Estimates for ideal, clean interfaces

| Formula | Functional | Remark | Work of separation [J/m²] |
|---|---|---|---|
| aluminum (111)/hafnium monosilicide (210) stack | ML-predicted r2SCAN+rVV10 | this method has passed no lab check, and failed one on pairs that react | 2.3 |
| calcium (001)/cobalt monosilicide (110) stack | ML-predicted r2SCAN+rVV10 | this method has passed no lab check, and failed one on pairs that react | 2.28 |